Rough figures, taken from calculations and perturbed at random.

For the hexagonal V2GaC(0001)/rhombohedral InSe(0001) contact (remark: this method failed a lab check: a barrier's change between two metals on one substrate), we find the approximate r2SCAN+rVV10 with HSE06 band edges hole barrier height to be about 0.35 eV.
We consider the TaN(10-10) (P-62m)/rhombohedral Ga2O3(0001) contact (remark: this method failed a lab check: a barrier's change between two metals on one substrate), for which the approximate r2SCAN+rVV10 with HSE06 band edges hole barrier height is about 4.48 eV.
Question: For Fm-3m La(100) on Fm-3m CaSe(100) (remark: this method failed a lab check: a barrier's change between two metals on one substrate), what is the hole barrier height in approximate r2SCAN+rVV10 with HSE06 band edges? Answer: 2.30 eV.
Q: What is the approximate r2SCAN with HSE06 band edges hole barrier height for HfAl3 on SiGe(001) (remark: this method failed its lab check)? A: about 1.11 eV.
We consider ScSi on a BeTe(110) substrate (remark: this method failed a lab check: a barrier's change between two contacts on one III–V crystal; this method failed a lab check: a barrier's change between two nitrides or other such compounds on Si or Ge), for which the approximate r2SCAN with HSE06 band edges hole barrier height is about 0.6 eV.
As for ScH2 on an AlGaN2(10-10) substrate (remark: this method failed its lab check), the hole barrier height with approximate r2SCAN with HSE06 band edges comes out at 2.84 eV.
Evaluating the hole barrier height for the W(100) (Im-3m)/cubic PbSe(100) contact (remark: this method failed a lab check: a barrier's change between two metals on one substrate) with approximate r2SCAN+rVV10 with HSE06 band edges gives 0.8 eV.
The approximate r2SCAN+rVV10 with HSE06 band edges functional places the hole barrier height for the cubic Ba3SnO(110)/rhombohedral ZnSnF6(01-12) contact (remark: this method failed a lab check: a barrier's change between two metals on one substrate) at 5.96 eV.
The predicted hole barrier height for WSi2 on a Si(111) substrate, with Pd segregated at the interface (remark: this method failed its lab check), using approximate r2SCAN with HSE06 band edges, is about 0.40 eV.
The entry for NiAs on ZnO(10-10) (remark: this method failed its lab check) records the approximate r2SCAN with HSE06 band edges hole barrier height as about 2.32 eV.
The approximate r2SCAN+rVV10 with HSE06 band edges result for the hole barrier height of the hexagonal La(0001)/cubic GaAs(110) contact (remark: this method failed a lab check: a barrier's change between two metals on one substrate) is about 0.65 eV.
Applied to V2AlC on an AlGaN2(10-10) substrate (remark: this method failed its lab check), approximate r2SCAN with HSE06 band edges gives the hole barrier height as about 2.32 eV.
Applied to Ba on a BeTe(110) substrate (remark: this method failed a lab check: a barrier's change between two contacts on one III–V crystal; this method failed a lab check: a barrier's change between two nitrides or other such compounds on Si or Ge), approximate r2SCAN with HSE06 band edges gives the hole barrier height as 1.27 eV.
Question: For a-ZrO2 with a crystalline W3TiN4 overlayer (remark: a learned potential made the glass; doubtful), what is the hole barrier height in approximate r2SCAN with HSE06 band edges? Answer: about 4.38 eV.
The approximate r2SCAN+rVV10 with HSE06 band edges functional places the hole barrier height for P63/mmc Tb(10-10) on P21/m TiS3(001) (remark: this method failed a lab check: a barrier's change between two metals on one substrate; 4f levels left out) at about 0.79 eV.
The approximate r2SCAN with hybrid band edges prediction for the valence-band offset ΔEv (barrier for holes from GaN into Ba2Sc2O5) of an a-Ba2Sc2O5/GaN stack (remark: a learned potential made the glass) is about -0.04 eV.
For a system consisting of Rh2Sn on ZnO(10-10) (remark: this method failed its lab check), the approximate r2SCAN with HSE06 band edges hole barrier height is about 2.03 eV.
For reference, the approximate r2SCAN with HSE06 band edges hole barrier height for TaN on a BP(110) substrate (remark: this method failed a lab check: a barrier's change between two contacts on one III–V crystal; this method failed a lab check: a barrier's change between two nitrides or other such compounds on Si or Ge) is 0.45 eV.
